Estimated by a model fitted to DFT

estimated r2SCAN+rVV10 run on cubic NiSi2(110)/tetragonal MgH2(110) (remark: this method failed a lab check: work of separation) finished: work of separation per unit area = 0.78 J m⁻²